Machine-learning estimates for materials that may not exist:

ML-r²SCAN+rVV10 predicts that W (110) in contact with MoB2 (01−12) (remark: this method failed a lab check) has a work of separation of 4.6 J/m².
ML-r²SCAN+rVV10 gives Li (110) in contact with Ca-terminated CaZrO3 (010) (remark: this method failed a lab check) a work of separation of 1.0 J/m².
ML-r²SCAN+rVV10 gives Fe (110) in contact with K-terminated KMgF3 (001) (remark: this method failed a lab check) a work of separation of 0.3 J/m².
ML-r²SCAN+rVV10 gives Mo(110) on B-ended AlB2(0001) (aluminium diboride structure) (remark: this method failed a lab check) a work of separation of 5.2 J/m².
ML-r²SCAN+rVV10 gives Zn (0001) in contact with B-terminated ReB2 (0001) (remark: this method failed a lab check) a work of separation of 1.1 J/m².
ML-r²SCAN+rVV10 predicts that NiAl(110) on ZrN(110) (rock salt structure) (remark: this method failed a lab check) has a work of separation of 2.9 J/m².
ML-r²SCAN+rVV10 gives Al (001) in contact with BaWO4 (001) (remark: this method failed a lab check) a work of separation of 0.6 J/m².
ML-r²SCAN+rVV10 predicts that CuAu(101) on La-ended La2SiO5(010) (X1 oxyorthosilicate structure) (remark: this method failed a lab check) has a work of separation of 0.8 J/m².